Compound, Space group, Case, Method, Remark, Result
InAsZn, #62, -, ML-GGA-PBEsol, -, modulus of rigidity (G) 24.3 GPa
Cm ScAl3N4(010) [wurtzite (11-20)] on Pnma GeS(100), -, -, ML-r2SCAN+rVV10 with HSE06 band edges, -, VBO (ScAl3N4 relative to GeS) -1.91 eV
"amorphous MgO–Al2O3–SiO2 (73.1 mol% MgO, 19.8 mol% Al2O3, 7.2 mol% SiO2)", -, -, an ML model of a learned potential, -, density ρ 2.88 g/cm3
"Pnma SrTa2O6(100) on F-43m InAs(110), fit 2", -, -, ML-r2SCAN+rVV10 with HSE06 band edges, -, VBO (SrTa2O6 relative to InAs) -4.05 eV
BeCo2Al6O12, P3221, "Be and Al on each other's sites, charge: 0", ML-r2SCAN+U, -, formation energy of a close antisite pair 0.78 eV
Ti2In2C3O, #164, -, ML-r²SCAN, -, ΔHf -0.70 eV per atom
"amorphous WO3–MgO–SiO2 (70 mol% WO3, 16 mol% MgO, 14 mol% SiO2)", -, -, ML-r²SCAN, a learned potential made the glass, εs 8.8
LaGdBi2O6, P3, interstitial O, ML-HSE, further charges may be stable, (+1/0) level relative to the valence band maximum 0.68 eV
Co7Si6O12Cl14, #147, -, ML-r2SCAN+U and HSE06, -, low-frequency dielectric constant 5.48
Pt3Sr/amorphous ZrO2, -, -, ML-r²SCAN, a learned potential made the glass, work of adhesion Wad for rigid separation 2.09 J/m2
Pb4SeS3, #2, -, ML-r2SCAN+rVV10, without LO-TO splitting, highest Γ-point phonon frequency 224 cm⁻¹
Ge4Se9, #29, arsenic dopant on a selenium site, ML-HSE, further charges may be stable, (0/-1) level relative to the valence band maximum 1.45 eV
ZrNiBe, #62, -, ML-r²SCAN, -, modulus of rigidity (G) 45.4 GPa
CsGa4O(ORb)3F8, #5, -, ML-HSE, -, predicted bandgap energy 5.38 eV
Na3C7H2, #150, -, ML-r2SCAN+rVV10, -, predicted bandgap energy 0.00 eV
C22H17N, #5, antisite nitrogen on the hydrogen sublattice, ML-HSE, further charges may be stable, (+1/0) level relative to the valence band maximum 0.26 eV
SrGeO2, #6, -, ML-r²SCAN, -, effective mass (holes) 0.73 m_e
Ti5Cr2C7, P-1, (010) surface, ML-r²SCAN, -, vacuum work function 4.23 eV
BaMg2As2, #164, "(10-11) facet, from the bulk band edges", ML-HSE, -, E_vac − E_VBM 3.90 eV
I in Al at 850 K, -, -, ML-r²SCAN, -, GB segregation free energy -1.76 eV
Y6HfGe, #229, -, ML-r²SCAN, -, ΔHf -0.11 eV per atom
W3Mn/amorphous HfO2, -, -, ML-r²SCAN, a learned potential made the glass, work of adhesion Wad for rigid separation 2.99 J/m2
CsBi2CuSe4, #102, -, ML-r2SCAN+rVV10, -, effective mass (holes) 1.28 m_e
CaIn4, C2/m, -, ML-r²SCAN, -, ΔHf -0.31 eV per atom
BaSnAs2, I4/mcm, (211) surface, ML-r2SCAN+rVV10, -, E_vac − E_VBM 3.85 eV
"β-Al0.75In0.25GaO3/β-Al1.25In0.5Ga0.25O3 heterojunction, pseudomorphic on β-In0.5Ga1.5O3(001)", -, -, an ML model of a dielectric-dependent hybrid+SOC, this method failed a lab check, VBO (β-Al0.75In0.25GaO3 relative to β-Al1.25In0.5Ga0.25O3) 0.19 eV
Mg3Cd3Cu8Se8, #58, -, ML-HSE, -, predicted bandgap energy 0.89 eV
Zr4Sc11AlB19, C2/c, -, ML-r²SCAN, -, ΔHf -0.83 eV per atom
"amorphous SrO–MgO–SiO2 (54 mol% SrO, 31 mol% MgO, 15 mol% SiO2)", -, -, ML-HSE, a learned potential made the glass, predicted band gap including tail states 4.41 eV
ZrTe(11-20)/Cu2ZnGeSe4(103), -, -, ML-r2SCAN+rVV10, this method failed a lab check, work of separation W_sep 1.51 J/m2
CrNiSeO7, #15, -, ML-GGA-PBEsol, without LO-TO splitting, highest Γ-point phonon frequency 960 cm⁻¹
FePt(100) on top of MnS(100), -, -, ML-r2SCAN+rVV10 with HSE06 band edges, this method failed a lab check, electron barrier height 1.36 eV